None of the values below was calculated or measured; each is a machine-learned estimate of what the named method would yield. Some random noise has been added.

Method: ML-r2SCAN; property: interfacial segregation energy (energy at the preferred interface site, taking the semiconductor interior as zero); structure: the Mn_i defect at the boundary between Si(110) and a film of HfRh3 (relaxed from COD 1537856) (remark: an idealized interface); value: -3.31 eV.
We consider Al3Sc(111) deposited over S at an areal density of 3.7 nm^-2 on Ta2C(0001) (anti-CdI2 structure) (remark: not checked against measurements), for which the ML-r2SCAN film-substrate work of separation (including relaxation, with the impurity remaining on the surface where it is more stable) is 1.5 J/m².
ML-r2SCAN+rVV10 puts the relaxed separation work for zircon-type YVO4(100) covered first with 13.5 atoms of Cl per square nanometre and then with Ir(001) (remark: this method failed a lab check: a work of adhesion's change between two substrates) at about 0.6 J/m².
Within the ML-HSE06 approximation, the interstitial trapping energy (energy before capture minus energy after, neutral charge states throughout) for vanadium at an interstitial site bound to a complex of one vacancy and one Be on adjoining lattice sites in Ge (Fd-3m) takes the value 3.4 eV.
The ML-r2SCAN bulk-to-interface segregation energy for one F atom in an interstitial position at the interface that Si(001) forms with Hf (remark: an idealized interface) is -1.65 eV.
The ML-r2SCAN value of the work of separation after relaxation for an interface holding B at a dose of 6.0e14 cm^-2 between TiN(001) and ε-TaN-type TaN(10-11) (remark: not checked against measurements) is 1.8 J/m².
For the pair dissociation energy (energy needed to split the neutral pair into isolated neutral defects) of substitutional S on the O site and F at a site normally held by O in adjacent positions in the Cu2O lattice, ML-HSE06 yields about 1.02 eV.
The predicted relaxed work of separation for an overlayer of K(110) on rock salt-type TaN(110) with 4.1 atoms/nm² of Zr at the buried interface (remark: this method has passed no lab check, and failed one on pairs that react), using ML-r2SCAN+rVV10, is 1.1 J/m².
The short answer is that the ML-r2SCAN segregation energy (final minus initial energy as the dopant leaves the semiconductor interior for the best interface site) for substitutional As at the Si(111) face beneath a layer of Cr3Ga (relaxed from COD 1524415) (remark: an idealized interface) is -0.67 eV.
The binding energy (neutral pair relative to its separate neutral parts, positive if bound) for the nearest-neighbour pair of substitutional B on the In site and the vanadium interstitial in crystalline InGaZnO4, with Ga and Zn ordered in rows, according to ML-HSE06, is 3.0 eV.
As for the 1NN complex of a vacancy left by a missing O atom with interstitial Nb in Y2O3 (Ia-3), the neutral binding energy (referenced to the two isolated neutral defects, positive if pairing is favoured) with ML-HSE06 comes out at 1.5 eV.
